Estimates for ideal, clean interfaces

YGa2(0001) grown on TiSi2(010) (Cmcm)
functional: surrogate r2SCAN+rVV10
work of separation W_sep: 3.1 J/m²

Ag3PSe4(110) grown on Ag2ZnSiO4(010)
functional: surrogate r2SCAN+rVV10
work of separation W_sep: 0.7 J/m²

Pnnm CrB4(101) on Fd-3m MgIn2S4(100)
functional: surrogate r2SCAN+rVV10
remark: this method failed a lab check: work of separation
work of separation W_sep: 1.3 J/m²

Fd-3m MgCu2(100) on P63/mmc Cd(10-11)
functional: surrogate r2SCAN+rVV10
work of separation W_sep: 2.2 J/m²